Estimates, from a fitted model

The room-temperature ML-estimated enthalpy of formation from the elements in InNp3 is -0.04 eV/atom.